Machine-learning estimates, not calculations

When a tetragonal BiOCl (001)/cubic ScPtSb (100) junction is calculated with estimated r²SCAN+rVV10, the work of interfacial separation is 0.6 J m⁻². We ran estimated r²SCAN+rVV10 on a B1 LiH (100)/chalcopyrite CuBS2 (110) junction and found that its work of interfacial separation is 0.4 J m⁻². When the interface between Ni (001) and SrMoO4 (112) (scheelite structure) is calculated with estimated r²SCAN+rVV10 (remark: this method failed a lab check: a work of adhesion's change between two substrates), the work of separation (WoS) is 1.1 J m⁻². We ran estimated r²SCAN+rVV10 on the interface between Nb (110) and ReO3 (110) (rhenium trioxide structure) (remark: this method has passed no lab check, and failed one on pairs that react) and found that its work of separation (WoS) is 3.4 J m⁻². We ran estimated r²SCAN+rVV10 on I4/mmm Gd2BiO2(101) on Pnma Pt3Ge2(101) and found that its work of interfacial separation is 1.5 J m⁻². When a tetragonal MoSi2 (001)/tetragonal Bi2O2Se (103) junction is calculated with estimated r²SCAN+rVV10 (remark: this method failed a lab check: work of separation), the work of interfacial separation is 1.6 J m⁻². When I4/mmm Gd2BiO2(101) on P-1 CaGe2O5(010) is calculated with estimated r²SCAN+rVV10 (remark: this method failed a lab check: work of separation), the work of interfacial separation is 1.1 J m⁻². We ran estimated r²SCAN+rVV10 on an orthorhombic Fe3C (010)/trigonal CaSb2O6 (11-20) junction (remark: this method failed a lab check: work of separation) and found that its work of interfacial separation is 3.5 J m⁻². When Fm-3m Co(100) on P-6m2 MoC(10-10) is calculated with estimated r²SCAN+rVV10, the work of interfacial separation is 5.1 J m⁻². We ran estimated r²SCAN+rVV10 on a hexagonal close-packed Os (10-11)/cubic C (110) junction (remark: this method failed a lab check: work of separation) and found that its work of interfacial separation is 5.4 J m⁻². When P63/mcm Zr5Ge3(10-10) on Pnma SrNbO3(100) is calculated with estimated r²SCAN+rVV10, the work of interfacial separation is 2.6 J m⁻². We ran estimated r²SCAN+rVV10 on an α-Co2Si (100)/hexagonal Tm (10-10) junction and found that its work of interfacial separation is 4.2 J m⁻². When an orthorhombic CuSe2 (101)/cubic Fe (100) junction is calculated with estimated r²SCAN+rVV10, the work of interfacial separation is 3 J m⁻². We ran estimated r²SCAN+rVV10 on a tetragonal Pt2Si (100)/orthorhombic ScAlO3 (100) junction (remark: this method failed a lab check: work of separation) and found that its work of interfacial separation is 1.2 J m⁻². When Fm-3m CoSi2(110) on P6/mmm MgB2(10-11) is calculated with estimated r²SCAN+rVV10, the work of interfacial separation is 2.8 J m⁻². We ran estimated r²SCAN+rVV10 on a cubic ScPd3 (111)/hexagonal WN (10-10) junction and found that its work of interfacial separation is 2.2 J m⁻². When a tetragonal CuAl2 (211)/rhombohedral KLaS2 (10-14) junction is calculated with estimated r²SCAN+rVV10 (remark: this method failed a lab check: work of separation), the work of interfacial separation is 0.9 J m⁻². When a cubic LaRh2 (100)/spinel MgSc2S4 (100) junction is calculated with estimated r²SCAN+rVV10 (remark: this method failed a lab check: work of separation), the work of interfacial separation is 2 J m⁻². When Pm-3m BaSnO3(100) on Fm-3m RbH(110) is calculated with estimated r²SCAN+rVV10, the work of interfacial separation is 1.7 J m⁻². We ran estimated r²SCAN+rVV10 on Fm-3m Co2FeAl(100) on Pm-3m ThRh3(100) and found that its work of interfacial separation is 6 J m⁻². We ran estimated r²SCAN+rVV10 on a hexagonal TaSi2 (0001)/hexagonal Hf5Al3N (0001) junction and found that its work of interfacial separation is 3.8 J m⁻². We ran estimated r²SCAN+rVV10 on a tetragonal Mn2Au (001)/hexagonal CdS (10-10) junction (remark: this method failed a lab check: work of separation) and found that its work of interfacial separation is 1.4 J m⁻². When a cubic BaMoO3 (100)/cubic NiMnSb (100) junction is calculated with estimated r²SCAN+rVV10, the work of interfacial separation is 2.9 J m⁻². When P63/mmc Tm(10-10) on Pm-3m YZn(110) is calculated with estimated r²SCAN+rVV10, the work of interfacial separation is 2.2 J m⁻².